Properties predicted by machine learning for real and hypothetical materials (not simulated directly).

Crystal; Space group; Functional; Unscreened plasma frequency [eV]
AgPtCuSn; F-43m; ML-r²SCAN; 7.75